| Crystal | Theory | Remark | Work of separation [J/m²] |
|---|---|---|---|
| W(110) coating on PbWO<sub>4</sub>(001) | ML-r2SCAN+rVV10 | this method failed a lab check | 1.5 |
| NiAl(110) on LaGaO3(120) (orthorhombic perovskite structure) | ML-r2SCAN+rVV10 | this method failed a lab check | 1.3 |
| RuAl(110) coating on CaO(001) | ML-r2SCAN+rVV10 | this method failed a lab check | 1.1 |
| Pd(111) coating on Ni<sub>2</sub>Si(210) | ML-r2SCAN+rVV10 | this method failed a lab check | 4.0 |
| Ga(010) coating on TaSi<sub>2</sub>(0001) | ML-r2SCAN+rVV10 | this method failed a lab check | 2.5 |
| TiN(001) on Na2O(111) (antifluorite structure) | ML-r2SCAN+rVV10 | this method failed a lab check | 0.6 |
| Bi(0001) on SrVO3(110) (cubic perovskite structure) | ML-r2SCAN+rVV10 | this method failed a lab check | 0.4 |
| Ga(010) coating on C49-structured TiSi<sub>2</sub>(010) | ML-r2SCAN+rVV10 | this method failed a lab check | 2.1 |
| Al3Sc(111) on CoSi(001) (FeSi structure) | ML-r2SCAN+rVV10 | this method failed a lab check | 2.9 |
| Pb(001) coating on Sb<sub>2</sub>O<sub>3</sub>(100) | ML-r2SCAN+rVV10 | this method failed a lab check | 0.2 |
| Pt(111) coating on CaZrO<sub>3</sub>(001) | ML-r2SCAN+rVV10 | this method failed a lab check | 1.4 |
| Ir(111) coating on Mo-terminated MoC(0001) | ML-r2SCAN+rVV10 | this method failed a lab check | 5.9 |
| Cu<sub>3</sub>Au(111) coating on PdCoO<sub>2</sub>(01−12) | ML-r2SCAN+rVV10 | this method failed a lab check | 1.9 |
| Ag(111) coating on CaSnO<sub>3</sub>(001) | ML-r2SCAN+rVV10 | this method failed a lab check | 1.0 |
| Ag(001) coating on Pt<sub>2</sub>Si(101) | ML-r2SCAN+rVV10 | this method failed a lab check | 2.3 |
| Mo(110) coating on V-terminated V<sub>2</sub>AlC(0001) | ML-r2SCAN+rVV10 | this method failed a lab check | 5.7 |
| Ga(010) on PbWO4(101) (scheelite structure) | ML-r2SCAN+rVV10 | this method failed a lab check | 0.5 |
| Pd(001) on GaPO4(01−12) (berlinite structure) | ML-r2SCAN+rVV10 | this method failed a lab check | 0.9 |
| Ir(111) coating on WO<sub>2</sub>(100) | ML-r2SCAN+rVV10 | this method failed a lab check | 2.2 |
| Al3Sc(111) on BaWO4(001) (scheelite structure) | ML-r2SCAN+rVV10 | this method failed a lab check | 0.7 |
| Ca(111) coating on AlN(11−20) | ML-r2SCAN+rVV10 | this method failed a lab check | 1.5 |
| Tl(0001) on ThO2(111) (fluorite structure) | ML-r2SCAN+rVV10 | this method failed a lab check | 0.5 |
| CoAl(110) coating on corundum-structured In<sub>2</sub>O<sub>3</sub>(11−20) | ML-r2SCAN+rVV10 | this method failed a lab check | 2.3 |
| Ga(010) coating on diamond-structured C(111) | ML-r2SCAN+rVV10 | this method failed a lab check | 0.8 |
| Os(0001) coating on LiF(110) | ML-r2SCAN+rVV10 | this method failed a lab check | 0.6 |
| Pd(001) on LaB6(111) (calcium hexaboride structure) | ML-r2SCAN+rVV10 | this method failed a lab check | 3.2 |
| TiN(001) on HfC(001) (rock salt structure) | ML-r2SCAN+rVV10 | this method failed a lab check | 1.4 |
| Pd(111) coating on rutile-structured GeO<sub>2</sub>(101) | ML-r2SCAN+rVV10 | this method failed a lab check | 1.5 |
| Ni(001) coating on LaAlO<sub>3</sub>(10−10) | ML-r2SCAN+rVV10 | this method failed a lab check | 1.5 |
| Ag(001) coating on MoC(10−10) | ML-r2SCAN+rVV10 | this method failed a lab check | 2.4 |
| La(001) on AlF3(01−12) (rhombohedral trifluoride structure) | ML-r2SCAN+rVV10 | this method failed a lab check | 1.1 |
| Fe(110) coating on Ta<sub>2</sub>O<sub>5</sub>(111) | ML-r2SCAN+rVV10 | this method failed a lab check | 1.6 |